| Compound | Functional | Remark | Electron barrier [eV] |
|---|---|---|---|
| Fm$\bar{3}$m GdSb(100) on an Ia$\bar{3}$ Gd$_2$O$_3$(110) substrate | ML-r²SCAN+rVV10 with HSE06 band edges | this method failed a lab check; 4f levels left out | 1.58 |
| Pm$\bar{3}$m NdHg(100) on a P4/nmm WO$_3$(001) substrate | ML-r²SCAN+rVV10 with HSE06 band edges | this method failed a lab check; 4f levels left out | -1.07 |
| Im$\bar{3}$m Na(100) on an I$\bar{4}$ BAsO$_4$(100) substrate | ML-r²SCAN+rVV10 with HSE06 band edges | this method failed a lab check | 1.04 |
| Fm-3m Au(100) on C2221 Y3TaO7(100), fit 2 | ML-r²SCAN+rVV10 with HSE06 band edges | this method failed a lab check | 3.03 |
| Fm-3m PtIn2(111) on P-3m1 Mg3Sb2(0001) | ML-r²SCAN+rVV10 with HSE06 band edges | this method failed a lab check | 0.28 |
| I4/mmm MoSi2(001) on R-3m MgCN2(01-12) | ML-r²SCAN+rVV10 with HSE06 band edges | this method failed a lab check | 2.07 |
| R$\bar{3}$m Sb(0001) on a F$\bar{4}$3m YNiBi(110) substrate | ML-r²SCAN+rVV10 with HSE06 band edges | this method failed a lab check | 0.11 |
| Pm$\bar{3}$m Ni$_3$Ge(111) on a Pnma GdGaO$_3$(110) substrate | ML-r²SCAN+rVV10 with HSE06 band edges | this method failed a lab check; 4f levels left out | 2.59 |
| P6$_3$/mmc Lu(10$\bar{1}$0) on a F$\bar{4}$3m ZnSe(100) substrate | ML-r²SCAN+rVV10 with HSE06 band edges | this method failed a lab check | 0.95 |
| Pm$\bar{3}$m ErMg(110) on a P2/c LuTaO$_4$(010) substrate | ML-r²SCAN+rVV10 with HSE06 band edges | this method failed a lab check; 4f levels left out | 0.75 |
| Pm-3m NiAl(110) on Cmc21 SrBi2Ta2O9(100) | ML-r²SCAN+rVV10 with HSE06 band edges | this method failed a lab check | 0.64 |
| Pm$\bar{3}$m AuZn(110) on a F$\bar{4}$3m InAs(110) substrate | ML-r²SCAN+rVV10 with HSE06 band edges | this method failed a lab check | -0.35 |
| Pnma PtSi(011) on a F$\bar{4}$3m ZnS(110) substrate | ML-r²SCAN+rVV10 with HSE06 band edges | this method failed a lab check | 1.53 |
| P4/nmm Ta$_2$Se(001) on an Immm Rb$_2$PtS$_2$(011) substrate | ML-r²SCAN+rVV10 with HSE06 band edges | this method failed a lab check | 1.73 |
| P6$_3$/mmc Ta$_4$AlC$_3$(0001) on a Pna2$_1$ LiB$_3$O$_5$(100) substrate | ML-r²SCAN+rVV10 with HSE06 band edges | this method failed a lab check | 2.98 |
| P2$_1$/m HfTe$_3$(001) on a Cmcm BaPdS$_2$(010) substrate | ML-r²SCAN+rVV10 with HSE06 band edges | this method failed a lab check | 0.71 |